Surrogate-model predictions

diamond-cubic Ge, interstitial Co atom complexed with a single vacancy by ML-estimated DFT-HSE06 (remark: shallow levels aren't counted) -> transition level above valence band (0/-1) 0.12 eV
sapphire (Al₂O₃), La-for-Al substitution complexed with a Cu-for-Al substitution by estimated DFT-HSE06 (remark: shallow levels aren't counted) -> transition level above valence band (-1/-2) 4.09 eV
cubic C [Fd-3m], interstitial Cl atom complexed with a substitutional Ag impurity by estimated DFT-HSE06 (remark: shallow levels aren't counted) -> transition level above valence band (0/-1) 2.47 eV
HfZrO4 [Pc], La on Zr's site next to Re on Hf's site, an ordered alloy by surrogate DFT-HSE06 (remark: shallow levels aren't counted) -> transition level above valence band (-4/-5) 5.51 eV
cubic Sc2O3 [Ia-3], Al on Sc's site next to Hf on Sc's site by ML-DFT-HSE06 (remark: shallow levels aren't counted) -> transition level above valence band (-1/-2) 5.69 eV
periclase (MgO), interstitial N atom complexed with a La-for-Mg substitution by surrogate DFT-HSE06 (remark: shallow levels aren't counted) -> transition level above valence band (+2/+1) 1.76 eV
β-Ga2O3 [C2/m], Nb on Ga's site next to a vacancy of Ga by ML-estimated DFT-HSE06 (remark: shallow levels aren't counted) -> transition level above valence band (0/-1) 1.49 eV
4H-SiC, S-for-C substitution complexed with a S-for-C substitution by ML-DFT-HSE06 (remark: shallow levels aren't counted) -> transition level above valence band (+1/0) 2.82 eV
m-ZrO₂, P-for-O substitution complexed with a La-for-Zr substitution by ML-predicted DFT-HSE06 (remark: shallow levels aren't counted) -> transition level above valence band (+6/+4) 1.52 eV
monoclinic HfO2 [P21/c], In on Hf's site next to La on Hf's site by surrogate DFT-HSE06 (remark: shallow levels aren't counted) -> transition level above valence band (+1/0) 0.35 eV
rutile SnO₂, Sb-for-Sn substitution complexed with a Ge-for-Sn substitution by ML-estimated DFT-HSE06 (remark: shallow levels aren't counted) -> transition level above valence band (+2/+1) 0 eV
diamond cubic Si [Fd-3m], interstitial vanadium atom complexed with an interstitial Na atom by ML-estimated DFT-HSE06 (remark: shallow levels aren't counted) -> transition level above valence band (+1/0) 0.92 eV
alpha-quartz SiO2 [P3221], C on Si's site next to interstitial Be by ML-DFT-HSE06 (remark: shallow levels aren't counted) -> transition level above valence band (+2/0) 4.3 eV
wurtzite GaN [P6₃mc], interstitial Mn atom complexed with a S-for-N substitution by ML-estimated DFT-HSE06 (remark: shallow levels aren't counted) -> transition level above valence band (+2/+1) 1.78 eV
wurtzite AlN [P6₃mc], S-for-N substitution complexed with an As-for-N substitution by ML-predicted DFT-HSE06 (remark: shallow levels aren't counted) -> transition level above valence band (+2/+1) 0.98 eV
cubic Y2O3 [Ia-3], vacancy of Y next to interstitial C by surrogate DFT-HSE06 (remark: shallow levels aren't counted) -> transition level above valence band (-3/-4) 5.29 eV
monoclinic ZnGaInO₄ [P2/m], Si-for-O substitution complexed with a Ge-for-In substitution, an ordered alloy by ML-DFT-HSE06 (remark: shallow levels aren't counted) -> transition level above valence band (+5/+3) 1.07 eV
2H-MoS₂ [P6₃/mmc], interstitial Cr atom complexed with a Li-for-Mo substitution by surrogate DFT-HSE06 (remark: shallow levels aren't counted) -> transition level above valence band (+1/0) 0.04 eV
A-type La₂O₃, Re-for-La substitution complexed with a P-for-La substitution by ML-predicted DFT-HSE06 (remark: shallow levels aren't counted) -> transition level above valence band (+3/+1) 3.52 eV
bixbyite In2O3 [Ia-3], Mg on In's site next to Si on O's site by ML-estimated DFT-HSE06 (remark: shallow levels aren't counted) -> transition level above valence band (+5/+3) 1.87 eV
beta-Si₃N₄ [P6₃/m], Sr-for-Si substitution complexed with a C-for-Si substitution by ML-DFT-HSE06 (remark: shallow levels aren't counted) -> transition level above valence band (-1/-2) 2.44 eV
wurtzite ZnO [P63mc], C on O's site next to interstitial C by surrogate DFT-HSE06 (remark: shallow levels aren't counted) -> transition level above valence band (+3/+2) 0.1 eV
Si2N2O [Cmc21], Fe on Si's site next to Zn on Si's site by surrogate DFT-HSE06 (remark: shallow levels aren't counted) -> transition level above valence band (-1/-2) 1.88 eV
zincblende AlAs, interstitial F atom complexed with a Ca-for-Al substitution by ML-DFT-HSE06 (remark: shallow levels aren't counted) -> transition level above valence band (+1/0) 0.04 eV